Machine-learning estimates, not calculations

Formula & Symmetry & System & Theory & Result \\
\hline
diamond cubic Si & Fd-3m, #227 & selenium-chromium pair (Se_Si–Cr_i) & ML-predicted HSE06 & binding energy of the complex (> 0 is attractive) for neutral pair from neutral constituents 0.98 eV \\
beta-Ga2O3 & C2/m & Cu on Ga's site next to interstitial Fe & ML-HSE06 & binding energy of the complex (> 0 is attractive) for n-type limit, EF = Ec 1 eV \\
alpha-Al2O3 & R-3c & Ga on Al's site next to P on Al's site & estimated HSE06 & binding energy of the complex (> 0 is attractive) for Ga_Al[0] + P_Al[2+] ⇌ (Ga_Al-P_Al)[2+] 0.07 eV \\
wurtzite AlN & - & arsenic-vacancy pair (As_N–V_Al) & ML-HSE06 & binding energy of the complex (> 0 is attractive) for As_N[0] + V_Al[3-] ⇌ (As_N-V_Al)[3-] 1.55 eV \\
3C-SiC & F-43m, #216 & indium-tin pair (In_C–Sn_C) & ML-predicted HSE06 & binding energy of the complex (> 0 is attractive) for In_C[0] + Sn_C[0] ⇌ (In_C-Sn_C)[0] 0.3 eV \\
bixbyite In2O3 & Ia-3, #206 & calcium-sulfur pair (Ca_In–S_O) & ML-HSE06 & binding energy of the complex (> 0 is attractive) for Ca_In[-] + S_O[6+] ⇌ (Ca_In-S_O)[5+] 3.08 eV \\
alpha-quartz SiO2 & P3221 & Ca on Si's site next to interstitial K & ML-predicted HSE06 & binding energy of the complex (> 0 is attractive) for Ca_Si[2-] + K_i[+] ⇌ (Ca_Si-K_i)[-] 2.68 eV \\
m-HfO2 & - & lithium-lithium pair (Li_Hf–Li_i) & estimated HSE06 & binding energy of the complex (> 0 is attractive) for Li_Hf[0] + Li_i[+] ⇌ (Li_Hf-Li_i)[+] 0.87 eV \\
zinc-blende GaP & F-43m, #216 & calcium-hafnium pair (Ca_Ga–Hf_Ga) & estimated HSE06 & binding energy of the complex (> 0 is attractive) for Ca_Ga[-] + Hf_Ga[+] ⇌ (Ca_Ga-Hf_Ga)[0] 0.37 eV \\
zinc-blende GaAs & - & tantalum-hydrogen pair (Ta_Ga–H_i) & ML-HSE06 & binding energy of the complex (> 0 is attractive) for Ta_Ga[0] + H_i[+] ⇌ (Ta_Ga-H_i)[+] 1.05 eV \\